# Surrogate-model predictions for known or invented materials (not first-principles results)

With ML-r2SCAN+rVV10 with HSE06 band edges, we obtain for the rhombohedral ZrCl2(0001)/cubic ScNiSb(100) heterojunction a VBO (ZrCl2 relative to ScNiSb) of -0.7 eV.

Calculations on the Sn0.4Ti0.6O2/GaN insulator-semiconductor interface with ML-r2SCAN with hybrid band edges (remark: a learned potential made the glass; this method failed a lab check) yield a CBO (Ti0.6Sn0.4O2 relative to GaN) of 0.4 eV.

With ML-r²SCAN, we obtain for Cs4Si3Hf10 (I4/mmm) a K0 of 29 GPa.

With ML-r2SCAN+rVV10, we obtain for glassy Ag–As–Se (5 at.% Ag, 36 at.% As and 59 at.% Se) (remark: a learned potential made the glass) a volumetric mass density of 4.7 g cm⁻³.

Calculations on a lithium-for-cadmium substitution (Li_Cd) in cadmium beryllium telluride (CdBe3Te4) (P-43m) with ML-r2SCAN with HSE06 band edges (remark: further charges may be stable) yield an E(0/-) - E_VBM of 0.1 eV.

With ML-r²SCAN, we obtain for Cd2ZnSiSe4 (Pmn21) an electronic contribution to the dielectric constant from r2SCAN of 6.9.

With ML-HSE, we obtain for the (116) surface of Ca3Sn2 (P43212) (from the bulk band edges) an ionisation energy of 3.4 eV.

With ML-r2SCAN+rVV10, quasi-harmonic to first order, we obtain for Cu4Te3S (Pmm2) an average linear CTE at 300 K (r2SCAN) of 12 ppm/K.